compound & space group & theory & stiffness matrix element C33 [GPa] \\
\hline
CuS3 & P2_1/c & ML-r²SCAN & 69 \\
BaMnPa2O8 & C2/m & ML-r2SCAN+U & 180 \\
K3In(IO3)6 & P-1 & ML-r²SCAN & 54 \\
La2Co2Si2C & C2/m & ML-r²SCAN & 131 \\
Ce8N3O3 & R3m & ML-r²SCAN & 152 \\
MnTiO4 & Cccm & ML-r2SCAN+U & 341 \\
Sr4S(CS3)C2 & Pm & ML-r²SCAN & 78 \\
Au2NiAl3 & P4/mmm & ML-r²SCAN & 176 \\
ordered SrSb0.5As0.25P0.25 & P2/m & ML-r2SCAN+rVV10 & 67 \\
K2CuPt2O6 & C2/m & ML-r2SCAN+U & 101 \\
Mg2Ir4MnGe & P4/mmm & ML-r²SCAN & 308 \\
Ba2In3TeS & Amm2 & ML-r²SCAN & 56 \\